ML estimates for materials that may not exist (not first-principles results):

We ran ML-r2SCAN+rVV10 on Sc5Bi3Sb15TeP4 (Cmmm) and found that its shear modulus is 24.6 GPa.
When WMgSe3S (P3m1) is calculated with ML-r2SCAN+rVV10, the shear modulus is 23.7 GPa.
We ran ML-r²SCAN on LiZrON (P4/mmm) and found that its shear modulus is 139 GPa.
We ran ML-r²SCAN on Sc4Au9Al24 intermetallic (P-1) and found that its shear modulus is 57 GPa.
When Ba2Sc2Zn6Re2Ru (P3m1) is calculated with ML-r²SCAN, the shear modulus is 27.9 GPa.
When KLi3Ta6Nb2S22 (P-1) is calculated with ML-GGA-PBEsol, the shear modulus is 12.0 GPa.
We ran ML-r²SCAN on the hafnium bismuth nitride Hf3Bi2N2 (R-3m) and found that its shear modulus is 23.2 GPa.
When Dy9U6V6Ru16 (Cmcm) is calculated with ML-DFT-LDA, the shear modulus is 50 GPa.
When foordite (SnNb2O6) is calculated with ML-r²SCAN, the shear modulus is 59 GPa.
We ran ML-r²SCAN on Ag3Ir7Pd21Pt (P4/mcc) and found that its shear modulus is 72 GPa.
When the cobalt nickel boride CoNi2B (Cmcm) is calculated with ML-r²SCAN, the shear modulus is 97 GPa.
We ran ML-r²SCAN on Ba3La2Ag5Pt intermetallic (P1) and found that its shear modulus is 12.2 GPa.
We ran ML-r²SCAN on MgCuSn3 (Cmmm) and found that its shear modulus is 17.4 GPa.
We ran ML-r²SCAN on Y2GaSc intermetallic (Amm2) and found that its shear modulus is 35.5 GPa.
When ZnInGeP3 (Cc) is calculated with ML-r2SCAN+rVV10, the shear modulus is 46.1 GPa.
We ran ML-r2SCAN+rVV10 on C12H28Br12Cu6Ta4Pb (R-3) and found that its shear modulus is 7.9 GPa.